Estimates, from a fitted model

For each compound: ML-estimated bandgap [electronvolts]; ML-estimated Debye temperature [K]; ML-estimated melting point [K]; ML-estimated highest optical mode frequency [cm⁻¹]
Ba₃In₃P₅ 1.1 240 1424 320
Zn₃BiP₃O₁₂ 4.0 400 1204 1100
ZnSnSb₀.₅P₁.₅ 1.2 310 1035 340
Cs₉Sb₆PI₃₀ 1.9 110 828 210
orthorhombic Y₃InS₆ (Cmc2₁, #36) 2.5 290 1614 360
Li1.92Na0.08CdGeS4 3.2 300 1139 440
RbGa2CuO4 2.6 340 1383 830
tetragonal TlLa₀.₀₅Ga₀.₉₅Te₂ (I4/mcm, #140) 1.0 150 1018 230